Machine-learning estimates for known or invented materials (not simulated directly).

With ML-r2SCAN meta-GGA, we obtain for rippite (KNbSi2O7) a predicted bandgap energy of 4.16 eV.

With ML-HSE06 + SOC, we obtain for the InAs0.5P0.5/AlSb heterojunction (substrate: GaSb(110)) (remark: this method failed a lab check) a conduction band offset Ec(AlSb) − Ec(InAs0.5P0.5) of 1.28 eV.

Calculations on ScPdGe3 [I4mm] with ML-PBEsol + SOC yield a bulk resistivity at room temperature of 34.1 micro-ohm cm.

With ML-r²SCAN+rVV10 with HSE06 band edges, we obtain for Fm-3m CaF2(110) on P-3m1 HfS2(0001) a valence band offset Ev(CaF2) − Ev(HfS2) of -1.96 eV.

With ML-r2SCAN meta-GGA, we obtain for CuNbO2 [P21/m] a Drude plasma frequency of 2.04 eV.

With ML-r2SCAN meta-GGA, we obtain for Hf3WC4 [R-3m] a predicted bandgap energy of 0.00 eV.

Calculations on PdTiO4 [P-1] with ML-r²SCAN+U yield a G of 83 GPa.

Calculations on a solid solution of yttrium in aluminum at a temperature of 600 K with ML-r2SCAN meta-GGA yield a grain-boundary segregation free energy ΔG_seg of -0.93 eV.

Calculations on Mg3In on amorphous ZrO2 with ML-r2SCAN meta-GGA (remark: a learned potential made the glass; this method failed a lab check) yield an effective work function of 3.50 eV.

With ML-r²SCAN on a learned potential's paths, we obtain for Sr migration by the interstitial mechanism in Sr2Hf7O16 [R-3] (charge: 2, path: the easiest) an Em of 1.63 eV.

Calculations on the (111) surface of RuCuSi [Pnma] with ML-r2SCAN meta-GGA yield a surface energy σ of 1.98 J/m^2.

Calculations on a (10-10)-oriented surface of Hf4CrC3As2 [P-3m1] with ML-GGA-PBEsol yield a surface energy σ of 2.08 J/m^2.

Calculations on a (110)-oriented surface of NiIr2 [Immm] with ML-BEEF-vdW, on RPBE's structures yield an energy of adsorption Ead of chlorine at the BEEF-vdW level of -0.78 eV.

Calculations on NaYbMo2O8 [P-3m1] with ML-r2SCAN meta-GGA yield an electron band mass of 43 m₀.

Calculations on Fm-3m Rh(100) on P63mc AlN(10-10), fit 3 with ML-r²SCAN+rVV10 (remark: this method failed a lab check) yield a W_sep of 2.82 J/m^2.

Calculations on amorphous Zn–Se (29 at.% Zn and 71 at.% Se) with ML-r²SCAN+rVV10 (remark: a learned potential made the glass) yield an elastic modulus (E) of 23.9 GPa.